Surrogate-model predictions for real and hypothetical materials (not first-principles results).

The (311) surface of Mn6Co16Si7 (Fm-3m) was studied in ML-r2SCAN, where its r²SCAN adsorption energy of H equals -0.96 eV. Within ML-RPBE, the (001) orthorhombic TiRh₂Sn₂ surface (Pmmn, No. 59) is found to have a RPBE-calculated adsorption energy E_ads for CO of -0.90 eV. Within ML-RPBE, the (621) monoclinic Y₂FeSi₂ surface (C2/m, No. 12) is found to have an Ead of N using RPBE of -1.19 eV. Within an ML model of the study of adsorption in HSE06+D4 (starting from r²SCAN's structures), the (10-10) hexagonal Cu₂HfGa surface (P6₃/mmc, No. 194) is found to have an E_ads(F) from HSE06+D4 of -2.29 eV. Within an ML model of the study of adsorption in HSE06 (starting from r²SCAN's structures), the (010) orthorhombic Zr₂TlH₃ surface (Pmn2₁, No. 31) is found to have an adsorption energy E_ads of COOH calculated with the HSE06 hybrid functional of -1.15 eV. Within ML-RPBE, the (111) cubic Co₂₀Ga₃B₆ surface (Fm-3m, No. 225) is found to have an Ead of H using RPBE of -0.51 eV. the (10-12) hexagonal Hf₂Zr₂Sc₅C₆ surface (P6₃/mmc, No. 194) was studied in ML-r2SCAN, where its r²SCAN adsorption energy of F equals -3.56 eV. the (31-2) monoclinic Zn₁₆Si₇CO₄₀ surface (Cm, No. 8) was studied in an ML model of the study of adsorption in HSE06+D4 (starting from r²SCAN's structures), where its HSE06-D4 adsorption energy of CH₃ equals 0.12 eV.